Estimated by a model fitted to DFT

formula, symmetry, case, method, remark, result
cuprite (Cu₂O), -, yttrium-arsenic pair (Y_Cu–As_O), surrogate HSE06 hybrid DFT, -, pair binding energy (positive if bound) for (As_O-Y_Cu)× formed from As_O′ + Y_Cu• 0.88 eV
zinc-blende GaAs, F-43m, O on As's site next to O on As's site, ML-HSE06 hybrid DFT, shallow levels aren't counted, ε(2+/0) − E_v 0.48 eV
polar orthorhombic HfO₂, #29, copper-silicon pair (Cuᵢ–Si_Hf), surrogate HSE06 hybrid DFT, -, pair binding energy (positive if bound) for Fermi level in the middle of the gap 1.1 eV
rutile SnO₂, #136, "diffusion of interstitial iron, 1+ charge state", surrogate r2SCAN meta-GGA, -, migration barrier 0.31 eV
sphalerite ZnTe, -, tin-cadmium pair (Sn_Zn–Cd_Zn), surrogate HSE06 hybrid DFT, shallow levels aren't counted, ε(2+/0) − E_v 0.96 eV
ordered Hf₀.₅Zr₀.₅O₂, #7, "lithium-arsenic pair (Liᵢ–As_Zr), atomically ordered alloy", ML-HSE06 hybrid DFT, shallow levels aren't counted, ε(0/2-) − E_v 4.47 eV
diamond-cubic Ge, #227, "diffusion of interstitial copper, neutral charge state", estimated r2SCAN meta-GGA, -, migration barrier 0.13 eV
monoclinic ZrO₂, #14, sodium-vacancy pair (Naᵢ–V_O), ML-predicted HSE06 hybrid DFT, shallow levels aren't counted, ε(0/-) − E_v 5.02 eV
beta-SiC, -, zinc-arsenic pair (Zn_Si–As_C), estimated HSE06 hybrid DFT, -, pair binding energy (positive if bound) for (As_C-Zn_Si)• formed from As_C• + Zn_Si× 0.8 eV
wurtzite GaN, P63mc, B on Ga's site next to interstitial Fe, ML-HSE06 hybrid DFT, -, pair binding energy (positive if bound) for (B_Ga-Feᵢ)•• formed from B_Ga× + Feᵢ•• 1.29 eV
2H-WSe₂, #194, fluorine-lithium pair (Fᵢ–Li_W), surrogate HSE06 hybrid DFT, shallow levels aren't counted, ε(0/-) − E_v 0.4 eV
bixbyite In₂O₃, -, beryllium-phosphorus pair (Beᵢ–P_In), ML-predicted HSE06 hybrid DFT, -, pair binding energy (positive if bound) for (P_In-Beᵢ)•• formed from P_In× + Beᵢ•• 1.29 eV
InGaZnO₄ (indium gallium zinc oxide), #10, "cobalt-bromine pair (Coᵢ–Br_O), atomically ordered alloy", ML-HSE06 hybrid DFT, shallow levels aren't counted, E_c − ε(3+/2+) 1.53 eV
rutile TiO₂, #136, "diffusion of interstitial fluorine, 1- charge state", estimated r2SCAN meta-GGA, -, migration barrier 0.61 eV
α-Al₂O₃, #167, iron-carbon pair (Fe_Al–C_Al), ML-predicted HSE06 hybrid DFT, shallow levels aren't counted, ε(+/0) − E_v 3.5 eV
beta-Ga2O3, C2/m, Mg on Ga's site next to Nb on Ga's site, surrogate HSE06 hybrid DFT, -, pair binding energy (positive if bound) for neutral defects 3.33 eV
zinc-blende AlAs, #216, "V_As-mediated O_As diffusion, 2- charge state", ML-predicted r2SCAN meta-GGA, -, migration barrier 2.71 eV
ZnO, P63mc, "N migration by the interstitial mechanism, wurtzite, charge -1", surrogate r2SCAN meta-GGA, -, migration barrier 1.56 eV
hexagonal La2O3, P-3m1, Fe on La's site next to a vacancy of La, ML-predicted HSE06 hybrid DFT, -, pair binding energy (positive if bound) for neutral defects 0.62 eV
wurtzite AlN, #186, complex of vanadium in an interstitial position and cobalt in an interstitial position, ML-estimated HSE06 hybrid DFT, -, pair binding energy (positive if bound) for (Coᵢ-vanadiumᵢ)′ formed from Coᵢ′ + vanadiumᵢ× 1.23 eV
bixbyite Y₂O₃, -, tungsten-tantalum pair (W_Y–Ta_Y), ML-HSE06 hybrid DFT, shallow levels aren't counted, ε(5+/4+) − E_v 1.71 eV
hafnon (HfSiO₄), -, hydrogen-rhenium pair (Hᵢ–Re_Si), estimated HSE06 hybrid DFT, shallow levels aren't counted, ε(3-/4-) − E_v 7.05 eV
diamond-cubic C, #227, "diffusion of interstitial manganese, 2+ charge state", ML-predicted r2SCAN meta-GGA, -, migration barrier 2.13 eV
diamond cubic Si, Fd-3m, Sb on Si's site next to interstitial Cu, estimated HSE06 hybrid DFT, -, pair binding energy (positive if bound) for (Sb_Si-Cuᵢ)•• formed from Sb_Si• + Cuᵢ• -0.4 eV